Estimated by a model fitted to DFT

{"compound": "P-6m2 MoC(11-20) on Fm-3m Ni(110)", "method": "surrogate r²SCAN+rVV10", "separation work [J m⁻²]": 3.85}
{"compound": "I4/mmm NbPd3(112) on Cmcm ScSi(001)", "method": "surrogate r²SCAN+rVV10", "separation work [J m⁻²]": 3.09}
{"compound": "CoAl(110) on YOF(0001) (rhombohedral oxyfluoride structure)", "method": "surrogate r²SCAN+rVV10", "remark": "this method failed a lab check: a work of adhesion's change between two substrates", "ideal work of separation (W_sep) [J m⁻²]": 0.38}
{"compound": "O-ended PdCoO2(0001)/NiAl(110) interface", "method": "surrogate r²SCAN+rVV10", "remark": "this method has passed no lab check, and failed one on pairs that react", "ideal work of separation (W_sep) [J m⁻²]": 3.74}
{"compound": "Li(110) on Co-ended CoSi(111) (FeSi structure)", "method": "surrogate r²SCAN+rVV10", "remark": "this method has passed no lab check, and failed one on pairs that react", "ideal work of separation (W_sep) [J m⁻²]": 2.34}
{"compound": "YN(100) on top of Ca2Si(001)", "method": "surrogate r²SCAN+rVV10", "separation work [J m⁻²]": 0.94}
{"compound": "Fd-3m LiGa(110) on Pnma Ni2Si(001)", "method": "surrogate r²SCAN+rVV10", "separation work [J m⁻²]": 2.57}
{"compound": "MgF2(100) on top of HfPdSn(110)", "method": "surrogate r²SCAN+rVV10", "separation work [J m⁻²]": 0.81}
{"compound": "LaCd(110) on top of Ho2O2Se(01-11)", "method": "surrogate r²SCAN+rVV10", "remark": "this method failed a lab check: work of separation", "separation work [J m⁻²]": 1.5}
{"compound": "I4/mmm NbPd3(001) on I4/m Ba2CaWO6(110)", "method": "surrogate r²SCAN+rVV10", "remark": "this method failed a lab check: work of separation", "separation work [J m⁻²]": 1.91}
{"compound": "ZrB2(0001) on top of LaRh2(110)", "method": "surrogate r²SCAN+rVV10", "separation work [J m⁻²]": 5}
{"compound": "Pmc21 AlInN2(110) [wurtzite (10-10)] on P42/mnm NiF2(101)", "method": "surrogate r²SCAN+rVV10", "separation work [J m⁻²]": 1.04}